Machine-learning estimates, not calculations

With surrogate r2SCAN+rVV10, we obtain for P63/mcm Ti5Si3(10-10) on P-6m2 WC(10-10) a W_sep of 5.14 J m⁻².

Calculations on a tetragonal CuMnAs(001)/tetragonal Ta₂B(001) junction with surrogate r2SCAN+rVV10 yield a W_sep of 4.42 J m⁻².

With surrogate r2SCAN+rVV10, we obtain for a rhombohedral Sr₂NBr(10-14)/tetragonal PbTiO₃(100) junction a W_sep of 2.69 J m⁻².

With surrogate r2SCAN+rVV10, we obtain for a hexagonal Re(0001)/hexagonal Mo₂GaC(0001) junction a W_sep of 5.68 J m⁻².